{"formula": "tetragonal ordered NdSe0.8Te0.2", "sg": "No. 87", "case": "v_{Te}^0, Te-rich chemical potentials", "xc": "ML-r2SCAN+rVV10", "formation energy [eV]": 3.87}
{"formula": "monoclinic NdLiS2", "sg": "No. 14", "xc": "ML-r2SCAN meta-GGA", "formation enthalpy [eV per atom]": -2.06}
{"formula": "InxGa1−xAs (x = 0.875)/germanium heterojunction on Ge(110)", "xc": "ML-HSE06 with spin–orbit coupling", "remark": "this method failed a lab check", "valence-band offset (first layer minus the second layer) [eV]": -0.16}
{"formula": "tetragonal Ru6CuAu", "sg": "No. 123", "xc": "ML-r2SCAN meta-GGA", "B0 [GPa]": 262}
{"formula": "monoclinic Cd2AlTaO6", "sg": "No. 14", "xc": "ML-r2SCAN+U", "electron effective mass m* [m_e]": 0.36}
{"formula": "monoclinic YNiSnBiSe6", "sg": "No. 12", "xc": "ML-r2SCAN meta-GGA", "electron effective mass m* [m_e]": 0.63}
{"formula": "orthorhombic W5Nb5O17", "sg": "No. 58", "case": "interchange of one Nb atom and one W atom, charge: 0", "xc": "ML-r2SCAN meta-GGA", "formation energy of a close antisite pair [eV]": 0.45}
{"formula": "monoclinic Ca2MgB2O6", "sg": "No. 15", "case": "(001) facet, from the bulk band edges", "xc": "ML-HSE06 hybrid DFT", "E_vac − E_VBM [eV]": 6.10}
{"formula": "GaH2P3O10", "sg": "P21/c", "xc": "ML-r2SCAN, quasi-harmonic to first order", "αV/3 at 300 K (r2SCAN) [ppm/K]": 9.6}
{"formula": "monoclinic MoMgFeO5", "sg": "No. 14", "xc": "ML-r2SCAN+U", "predicted bandgap [eV]": 1.43}
{"formula": "niobium", "case": "arsenic dissolved at low concentration", "xc": "ML-r2SCAN meta-GGA", "solution energy referenced to the solute's elemental chemical potential [eV]": -1.24}
{"formula": "rhombohedral ScZr3C4", "sg": "No. 166", "xc": "ML-r2SCAN meta-GGA", "predicted bandgap [eV]": 0.00}
{"formula": "MnTiSe3", "sg": "R3c", "xc": "ML-r2SCAN meta-GGA", "average linear thermal expansion coefficient at 300 K [ppm/K]": 13.6}
{"formula": "Pb5SeS4", "sg": "R-3m", "case": "(10-17) surface", "xc": "ML-r2SCAN+rVV10", "γ_surf [J/m2]": 0.42}
{"formula": "amorphous Si57Y36Ti7 oxynitride with 11% N", "xc": "ML-r2SCAN meta-GGA", "remark": "a learned potential made the glass", "energy of formation per atom [eV per atom]": -3.03}
{"formula": "amorphous Nb0.9Ga0.1O2.4 on GaN", "xc": "ML-r2SCAN with hybrid band edges", "remark": "a learned potential made the glass; this method failed a lab check", "ΔEc (insulator relative to the semiconductor) [eV]": 0.83}